Estimated by a model fitted to DFT

Q: What does surrogate hybrid DFT (HSE06) give for the complex formed by a K interstitial defect and Ge on the Si site in 4H-SiC?
A: The binding energy (positive if they attract) (Fermi level at the conduction band's bottom) is 0.07 eV.

Q: What does ML-estimated hybrid DFT (HSE06) give for the complex formed by a Na interstitial defect and C on the Hf site in monoclinic HfO₂ [P2₁/c, #14]?
A: The binding energy (positive if they attract) (between neutral defects) is 2.74 eV.